Approximate values: calculated results with some random noise added.

We consider substitutional Sn on the Al, Ga or In site at the In₀.₅Al₀.₅As/In₀.₅Ga₀.₅As(001) heterointerface (1.44×10¹⁴ per cm²), for which the approximate r2SCAN energy relative to the main interface site (in place of Al, in the interior of In0.5Al0.5As) is about 0.1 eV.
The table lists the approximate r2SCAN unrelaxed work of separation for HfO₂ with a largely disordered La metal gate, interfacial oxygen 4.5 nm⁻² (remark: a learned potential made the glass) as 3.55 J/m².
What does approximate r2SCAN give for the migration barrier (in all three dimensions) of Mn hopping between interstitial positions in zinc-blende ZnTe (+2 charge state, unpaired electrons: 5)? 0.32 eV.
The approximate r²SCAN+rVV10 with HSE06 band edges result for the conduction offset (film less substrate) of Pnma LaYO3(100) on Pn-3m Cu2O(110) is about 2.4 eV.
Approximate HSE06 binding energy (positive if they attract) (between neutral defects) for a P monovacancy neighboring Mg incorporated on the In sublattice in ZB InP: about 1.3 eV.
Turning to Fm-3m TiN(100) on I41/a ZrGeO4(001) (remark: this method failed a lab check: a barrier's change between two metals on one substrate), the approximate r²SCAN+rVV10 with HSE06 band edges electron barrier amounts to about 1.02 eV.
Property: unrelaxed work of separation; system: Y(101̄0)/WS₂ monolayer; approximate r²SCAN+rVV10 value: 1.47 J/m².
For the hexagonal BN(0001)/tetragonal BiOI(001) heterojunction, the valence offset (film less substrate) at the approximate r²SCAN+rVV10 with HSE06 band edges level of theory is about 0.4 eV.
For FeCo2Ga on 3C-SiC(110) (remark: this method failed its lab check), the hole barrier expected from approximate r²SCAN with HSE06 band edges is about 2.06 eV.
Checked the approximate r²SCAN+rVV10 with HSE06 band edges conduction offset (film less substrate) for Pn-3m Cu2O(110) on Fm-3m KCl(110) and got -0.79 eV.
